Output of a DFT surrogate (not simulated directly)

With ML-DFT-HSE06, we obtain for Ba3Sr4Pa2P8 (P-1) a predicted energy gap of 1.50 eV.
With ML-DFT-HSE06, we obtain for Ca2Rh3NiSi4 (P-4m2) a predicted energy gap of 0.00 eV.
Calculations on BaGa2B2O7 (Cmcm) with ML-DD-r²SCANH with spin-orbit coupling yield a predicted energy gap of 7.93 eV.
Calculations on CdAl2Sb2Se4 (P-3m1) with ML-DFT-HSE06 yield a predicted energy gap of 0.65 eV.
With ML-G0W0 with spin-orbit coupling, we obtain for Ca3MgSiAs2Br4 (P21/c) a predicted energy gap of 2.45 eV.
Calculations on Ba2La2SrIr2O12 (R-3) with ML-DFT-HSE06 yield a predicted energy gap of 2.04 eV.
With ML-DFT-HSE06, we obtain for Ba4CaF10 (I4/m) a predicted energy gap of 8.76 eV.
Calculations on Li3Y6Ag3SnGeS16 (P21/m) with ML-DFT-HSE06 yield a predicted energy gap of 1.76 eV.
With ML-DFT-HSE06, we obtain for copper gallium sulfide (I4/mcm) a predicted energy gap of 1.58 eV.
With ML-DFT-HSE06, we obtain for Cs6Rb2HfSnO8 (P21) a predicted energy gap of 3.89 eV.
With ML-DFT-HSE06, we obtain for TlLaCr2O8 (P21/c) a predicted energy gap of 3.52 eV.
Calculations on C21H13CdAsO4 (P-1) with ML-DFT-HSE06 yield a predicted energy gap of 3.84 eV.
Calculations on In2ZrBr2Cl4 (C2/m) with ML-DFT-HSE06 yield a predicted energy gap of 3.29 eV.
With ML-DFT-HSE06, we obtain for BaMg2Cd6Cl18 (C2/c) a predicted energy gap of 4.90 eV.
With ML-DFT-HSE06, we obtain for Nd4SnHf3O12 (P-1) (remark: 4f levels left out) a predicted energy gap of 2.08 eV.
Calculations on LiGeSbSe3 (P1) with ML-DFT-HSE06 yield a predicted energy gap of 0.77 eV.
Calculations on C17H12ClF5N2 (C2/m) with ML-DFT-HSE06 yield a predicted energy gap of 4.08 eV.
With ML-DFT-HSE06, we obtain for Li2Sr3CuAs3 (Cmcm) a predicted energy gap of 1.20 eV.
Calculations on Ba8Bi4O17 (Cm) with ML-GW (G0W0 from r²SCAN) yield a predicted energy gap of 2.25 eV.
With ML-DFT-HSE06, we obtain for BaNa2CaAs2 (P21/c) a predicted energy gap of 1.91 eV.
With ML-DFT-HSE06, we obtain for Zr2N2O (P-3m1) a predicted energy gap of 2.10 eV.
Calculations on K4MgP14 (P1) with ML-DFT-HSE06 yield a predicted energy gap of 2.81 eV.
Calculations on Li2BeGeS4 (Cmm2) with ML-HSEsol yield a predicted energy gap of 3.33 eV.
Calculations on Ba4SnSiS8 (Pmc21) with ML-DFT-HSE06 yield a predicted energy gap of 3.32 eV.